Q: What does an ML model of the study of adsorption in HSE06+D4 (starting from r²SCAN+rVV10's structures) give for a (001) slab of Tm$_2$Hf$_4$Nb$_3$Si$_2$C$_2$ in I4mm, tetragonal?
A: The ΔE$_{ads}$ of C (HSE06-D4) is 1.67 eV.

Q: What does ML-r²SCAN give for amorphous silicon yttrium titanium oxynitride (Si$_{0.58}$Y$_{0.37}$Ti$_{0.05}$O$_{1.459}$N$_{0.237}$) (remark: a learned potential made the glass)?
A: The estimated band gap including tail states is 2.98 eV.